Estimates for ideal, clean interfaces

orthorhombic NdGaO3(001) on top of α-BiTaO4(110) | ML-r2SCAN+rVV10 | work of separation 1.99 J/m²
Pu2C3-type Y2C3(100) on top of sulvanite-type Cu3VSe4(100) | ML-r2SCAN+rVV10 (remark: this method failed a lab check: work of separation) | work of separation 1.88 J/m²